These calculated values have been blurred a little, so none is exact.

For reference, the approximate HSE06 binding energy (positive = bound) for Al_Si⁻¹ + Se_Si⁺² → (Al_Si-Se_Si)⁺¹ for Al on Si's site next to Se on Si's site in diamond cubic Si (Fd-3m) is 1.36 eV.
The predicted two-dimensional migration barrier ΔE_m in the (1 0 0) plane (upper limit) for V_Hf-mediated In_Hf diffusion in HfO2 (P21/c, no. 14, monoclinic, 5- charge state) (remark: The guest and the vacancy have formal charges of one sign, so they may repel, and be kept together only by the definition), using approximate r2SCAN, is about 2.87 eV.
In this work, the CBM of the film relative to the substrate for the Fd-3m magnesium aluminate (111)/P63/mmc molybdenum diselenide (0001) interface at the approximate r²SCAN+rVV10 with HSE06 band edges level is 5.93 eV.
The approximate r²SCAN (VASP, on a learned potential's structure, cutoff ev: 450, mesh ang: 32) data give the per-defect segregation energy for the Cu Σ11(113) grain boundary with O substituted at the tight site in a 2-fold supercell as about -0.03 eV.
Density functional theory with approximate r2SCAN puts the interfacial segregation energy (Ge bulk reference) for P incorporated on Ge or Si sites at the boundary between the Ge layer and the underlying Si(001) (at a coverage of 0.84 × 10¹⁴ atoms cm⁻²) at about -0.23 eV.
The approximate PBE0 data give the binding energy (positive = bound) for Al_Ge⁰ + Al_Ge⁰ → (Al_Ge-Al_Ge)⁰ for a complex of an Al atom occupying a Ge lattice site and an Al atom occupying a Ge lattice site (Al_Ge–Al_Ge) in rutile GeO2 (P42/mnm, no. 136) as about 0.0 eV.
We report the approximate HSE06 binding energy (positive = bound) for neutral defects for Hf on Si's site next to S on O's site in α-quartz SiO2 (P3221) as about 0.35 eV.
Going by approximate r2SCAN, the (-3/-4) level relative to the valence band maximum for a Si-site vacancy (V_Si) in Si2N2O (Cmc21, no. 36) (remark: v_Si(-3) may not be converged; v_Si(-4) may not be converged; v_Si can rearrange into a lower defect) should be 3.95 eV.
With the approximate HSE06 functional, the (+1/0) level relative to the valence band maximum for N on O's site next to Si on Hf's site in HfSiO4 (I41/amd) works out to 2.74 eV.
Approximate HSE06+SOC change in electron barrier height (ΔΦ_B,n) for substitutional As on Si site 2 (2 Ge and 2 Si neighbors) in layer 3 of the a-Ti0.50(Si,Ge)0.50/Si0.5Ge0.5 interface (sample 12): -0.84 eV.
